ML-HSE06 + SOC gives an AlAsP (68.75% P)/AlAs heterostructure (substrate: GaAs(110)) (remark: this method failed a lab check) a hole barrier from the first layer into the second of -0.23 eV. ML-DFT (r2SCAN) gives a (100)-oriented tetragonal SIn2Si surface (I-42d) a surface energy of 0.62 J/m². ML-r2SCAN with HSE06's shift gives a-Si14.5Ga14.2Nb8.6O44.5N18.2 (remark: a learned potential made the glass; this method failed a lab check) a predicted Tauc gap of 3.62 eV. ML-r2SCAN+rVV10 with HSE06 band edges predicts that Fm-3m SnTe(100) on R-3m CuFeO2(01-12) has a valence offset (film less substrate) of 1.25 eV. ML-r2SCAN+rVV10 predicts that a rhombohedral RbSmO2(0001)/tetragonal SrNb4O6(001) stack (remark: this method failed a lab check) has a work of separation of 0.34 J/m². ML-DFT (r2SCAN) gives monoclinic (NH4)3Ga2(VO4)3 (C2/c) an electron effective mass of 13.0 electron masses. ML-DFT (r2SCAN) gives a (10-10)-oriented trigonal TiCrGeC surface (P-3m1) a work function of 4.06 eV. ML-DFT (PBEsol) predicts that CaPd6Bi4 (P-6m2) has a predicted band gap of 0.00 eV.